Machine-learning estimates, not calculations

| Compound | Symmetry | System | Theory | Remark | Transition level below conduction band (+1/0) [eV] |
|---|---|---|---|---|---|
| monoclinic hafnium(IV) oxide | No. 14 | nearest-neighbor F_{O}–Si_{O} pair | estimated HSE06 | shallow levels aren't counted | 2.55 |